Surrogate-model predictions

According to ML-predicted hybrid DFT (HSE06), the phosphorus–carbon complex (P_{Hf}–C_{i}) in o-hafnium oxide (No. 29) (remark: shallow levels aren't counted) has a transition level above valence band (+3/+1) of 3.14 eV.